Machine-learning estimates, not calculations

We ran ML-estimated r²SCAN+rVV10 on the Pd4Se (100) [P-421c]/GaN (11-20) [P63mc] interface (remark: this method failed a lab check: work of separation) and found that its separation work is 2.48 J/m^2.
When the Ta2Ni (110) [I4/mcm]/Li2Se (111) [Fm-3m] interface is calculated with ML-estimated r²SCAN+rVV10 (remark: this method failed a lab check: work of separation), the separation work is 1.43 J/m^2.